These calculated values have been blurred a little, so none is exact

α-quartz SiO2 in No. 154, Ga_Si–Ga_Si center by approximate HSE06 → binding energy (positive if they attract) (Ga_Si(-1) + Ga_Si(-1) → Ga_Si–Ga_Si(-2)) -0.42 eV